# Neural-network predictions for possibly hypothetical materials

Calculations on orthorhombic La2Pt8Si (space group Amm2) with ML-r2SCAN yield a transverse sound speed of 2.01 km/s. Calculations on Li10Zn15Ir3Rh2 (space group R-3m) with ML-r2SCAN yield a transverse sound speed of 2.27 km/s. With ML-r2SCAN, we obtain for hexagonal Sc4CdAlN2 (space group P-6m2) a transverse sound speed of 4.01 km/s. With ML-r2SCAN, we obtain for Mg4In2Ge2B10Ir (space group I4/mmm) a transverse sound speed of 3.58 km/s.